Estimates, from a fitted model

# ML-estimated Debye temperature Θ_D [kelvin]; ML-estimated formation enthalpy [eV/atom]; ML-estimated bulk modulus K [GPa]; ML-estimated melting point T_m [K]; ML-estimated volume per atom [Å³]
Mo5Sn2Al 410 -0.10 200 1939 16.5
AgBr3.13Cd0.1 120 -0.33 18 473 30
HoHfAl 260 -0.36 80 1698 23
Ti3Ag0.69Si0.31 390 -0.21 120 1571 16.8
GaPRu 420 -0.58 170 1555 14.6
NdAgZnSe3 220 -1.21 52 1318 24
MgSn7Ir3 260 -0.36 110 1448 21
InP0.87Sb0.13 280 -0.31 65 1164 26